Learned estimates of DFT results (not simulated directly)

| crystal | space group | functional | CBM effective mass [m0] |
|---|---|---|---|
| rhombohedral Bi₂PbSeO₆ | R3, rhombohedral | ML-r²SCAN+U | 0.99 |
| Ga5(As4O13)(AsO4)3 | P3 | ML-r2SCAN | 0.41 |
| SrSnP2 | I-42d | ML-r2SCAN | 0.44 |
| tetragonal OsCa₂F₆ | P4₂/mnm, tetragonal | ML-r²SCAN+U | 1.53 |
| monoclinic PdLiKCl₆ | Cc, monoclinic | ML-r²SCAN+U+rVV10 | 5.0 |
| orthorhombic Zr₂K₂S₅ | Cmce, orthorhombic | ML-r²SCAN+rVV10 | 1.15 |
| K2Pd3PtSe3S3 | P-3m1 | ML-r2SCAN | 0.51 |
| orthorhombic MgNi₄O₉ | I222, orthorhombic | ML-r²SCAN+U | 1.84 |
| triclinic Zr₅Mg₂O₁₂ | P1̄, triclinic | ML-r2SCAN | 4.0 |
| tetragonal RuCs₂F₆ | I4/mmm, tetragonal | ML-r2SCAN | 33 |
| Ca2FeAl2HSi4AsO16 | P-1 | ML-r²SCAN+U | 1.65 |
| monoclinic Bi₂Ga₂C₂Se₅O₅ | C2/m, monoclinic | ML-r²SCAN+rVV10 | 0.51 |
| Ag3(AsF6)Br2 | C2/m | ML-r²SCAN+rVV10 | 0.45 |
| orthorhombic CuFe₄Al₂O₁₀ | Pmn2₁, orthorhombic | ML-r²SCAN+U | 6.6 |
| Ba2MgFe3B6O18 | P-1 | ML-r²SCAN+U | 5.0 |
| rhombohedral Th₂LaON₃ | R3̄m, rhombohedral | ML-r²SCAN+rVV10 | 0.75 |